ML estimates for real and hypothetical materials.

| formula | space group | functional | remark | result |
|---|---|---|---|---|
| Al$_{31}$Nb$_{69}$ glass | - | ML-r2SCAN+rVV10 | a learned potential made the glass | Young's modulus (Y) 135 GPa |
| HIn$_{2}$K$_{5}$LiNS$_{5}$ | P1, No. 1 | ML-r2SCAN+rVV10 | - | hole effective mass 8.2 m₀ |
| Ca$_{2}$O$_{8}$Zr$_{3}$ | P-1, No. 2 | ML-hybrid DFT (HSE06) | - | estimated E$_{g}$ 5.63 eV |
| B$_{12}$BeH$_{12}$ | P4$_{2}$/m, No. 84 | ML-DFT (r2SCAN) | - | shear modulus 6.4 GPa |